## Sr3Y2PuN6 (space group C2/m, monoclinic), substitutional lithium on the strontium site
ML-HSE06 results
remark: further charges may be stable
charge-state transition level (-1/0) referenced to the VBM: 0.2 eV

## GeS (space group Pnma), Bi on Ge's site
ML-HSE06 results
remark: further charges may be stable
charge-state transition level (-1/0) referenced to the VBM: 1.4 eV

## beta-aluminum fluoride, substitutional sulfur on the fluorine site
ML-r²SCAN with HSE06 band edges results
remark: further charges may be stable
charge-state transition level (-1/0) referenced to the VBM: 6.6 eV

## Be2TeS (space group I-42d), N on Te's site
ML-r²SCAN with HSE06 band edges results
remark: further charges may be stable
charge-state transition level (-1/0) referenced to the VBM: 0.2 eV